Approximate values from a learned model (not first-principles results).

ML-r²SCAN+rVV10 predicts that Nb24.8Ti4.4O70.8 glass (remark: a learned potential made the glass) has a gravimetric density of 4.2 g/cm3. ML-r²SCAN+rVV10 gives amorphous Ni13Sb7Te8Se72 (remark: a learned potential made the glass) a gravimetric density of 4.8 g/cm3. ML-r²SCAN+rVV10 gives amorphous Si36La26Zr19Al19 oxide (remark: a learned potential made the glass) a gravimetric density of 4.3 g/cm3. ML-r²SCAN+rVV10 gives Ga23.4Zn9.2Al9.2O58.2 glass (remark: a learned potential made the glass) a gravimetric density of 4.8 g/cm3. ML-DFT-r2SCAN gives iron-nickel-niobium glass (61 at.% Fe, 29 at.% Ni and 10 at.% Nb) (remark: a learned potential made the glass) a gravimetric density of 8.2 g/cm3. ML-r²SCAN+rVV10 predicts that amorphous Si49P40Y11 oxynitride with 50% N (remark: a learned potential made the glass) has a gravimetric density of 3.1 g/cm3. ML-DFT-r2SCAN gives Fe7SrN2 glass (remark: a learned potential made the glass) a gravimetric density of 6.3 g/cm3. ML-r²SCAN+rVV10 gives amorphous Si44Se40S16 (remark: a learned potential made the glass) a gravimetric density of 2.9 g/cm3. ML-r²SCAN+rVV10 predicts that aluminum-selenium-sulfur glass (14 at.% Al, 75 at.% Se and 11 at.% S) (remark: a learned potential made the glass) has a gravimetric density of 3.8 g/cm3. ML-r²SCAN+rVV10 gives gallium-indium-germanium-sulfur glass (47 at.% Ga, 20 at.% In, 21 at.% Ge and 12 at.% S) (remark: a learned potential made the glass) a gravimetric density of 5.5 g/cm3. ML-DFT-r2SCAN gives tantalum-yttrium-iron glass (77 at.% Ta, 13 at.% Y and 10 at.% Fe) (remark: a learned potential made the glass) a gravimetric density of 13.6 g/cm3. ML-r²SCAN+rVV10 gives Zn37.5In6.7Ga3.3O52.5 glass (remark: a learned potential made the glass) a gravimetric density of 5.8 g/cm3. ML-r²SCAN+rVV10 gives amorphous Al79Hf11Lu10 oxide (remark: a learned potential made the glass) a gravimetric density of 4.8 g/cm3. ML-DFT-r2SCAN gives iron-aluminum-lead glass (64 at.% Fe, 29 at.% Al and 7 at.% Pb) (remark: a learned potential made the glass) a gravimetric density of 6.6 g/cm3. ML-DFT-r2SCAN gives nickel-niobium glass (81 at.% Ni and 19 at.% Nb) (remark: a learned potential made the glass) a gravimetric density of 9.1 g/cm3. ML-r²SCAN+rVV10 gives amorphous Bi48Ti34Ge12Zr6 oxide (remark: a learned potential made the glass) a gravimetric density of 6.7 g/cm3. ML-r²SCAN+rVV10 gives silver-germanium-sulfur glass (29 at.% Ag, 24 at.% Ge and 47 at.% S) (remark: a learned potential made the glass) a gravimetric density of 5.0 g/cm3. ML-r²SCAN+rVV10 gives Zr19Hf14.3La2.5O52N12.2 glass (remark: a learned potential made the glass) a gravimetric density of 7.3 g/cm3. ML-DFT-r2SCAN predicts that calcium-zirconium-titanium-cobalt glass (52 at.% Ca, 27 at.% Zr, 15 at.% Ti and 6 at.% Co) (remark: a learned potential made the glass) has a gravimetric density of 2.9 g/cm3. ML-r²SCAN+rVV10 predicts that La22.5Hf16.9Al3O28.8N28.8 glass (remark: a learned potential made the glass) has a gravimetric density of 7.4 g/cm3. ML-r²SCAN+rVV10 gives amorphous Mg50In26Sb24 oxide (remark: a learned potential made the glass) a gravimetric density of 5.2 g/cm3. ML-r²SCAN+rVV10 predicts that amorphous Si64Ca23Zr13 oxynitride with 11% N (remark: a learned potential made the glass) has a gravimetric density of 3.0 g/cm3. ML-r²SCAN+rVV10 gives Al20.7Mg9.9P5.6B3.6O60.2 glass (remark: a learned potential made the glass) a gravimetric density of 2.9 g/cm3. ML-r²SCAN+rVV10 gives amorphous Si62Sr23Zr15 oxide (remark: a learned potential made the glass) a gravimetric density of 3.3 g/cm3. ML-r²SCAN+rVV10 predicts that B24.4Al11.8Si3.1O60.6 glass (remark: a learned potential made the glass) has a gravimetric density of 2.2 g/cm3. ML-r²SCAN+rVV10 predicts that bismuth-arsenic-phosphorus-tellurium glass (40 at.% Bi, 14 at.% As, 16 at.% P and 30 at.% Te) (remark: a learned potential made the glass) has a gravimetric density of 6.4 g/cm3. ML-DFT-r2SCAN predicts that iron-tantalum-cobalt-carbon glass (69 at.% Fe, 14 at.% Ta, 11 at.% Co and 6 at.% C) (remark: a learned potential made the glass) has a gravimetric density of 9.6 g/cm3. ML-DFT-r2SCAN predicts that iridium-niobium glass (57 at.% Ir and 43 at.% Nb) (remark: a learned potential made the glass) has a gravimetric density of 14.2 g/cm3. ML-r²SCAN+rVV10 gives amorphous In34Ti25Sn22Zn19 oxide (remark: a learned potential made the glass) a gravimetric density of 6.0 g/cm3. ML-r²SCAN+rVV10 predicts that Sn25.9Ti5.7Ga2O66.3 glass (remark: a learned potential made the glass) has a gravimetric density of 6.1 g/cm3. ML-r²SCAN+rVV10 gives Hf12.5Al10.3La9.9Sn4O63.3 glass (remark: a learned potential made the glass) a gravimetric density of 6.7 g/cm3. ML-r²SCAN+rVV10 predicts that Zr16.2Pb10.3Ti10.3O63.2 glass (remark: a learned potential made the glass) has a gravimetric density of 6.0 g/cm3.